Surrogate-model predictions

crystal & space group & case & method & neutral complex dissociation energy [eV] \\
\hline
wurtzite GaN & P63mc & Sr_Ga-Ti_Ga complex & ML-predicted HSE06 & 2.97 \\